Approximate values from a learned model

Q: What does ML-r2SCAN give for Sc3Ti19Ge2S39 in P312?
A: The Drude plasma frequency is 1.3 eV.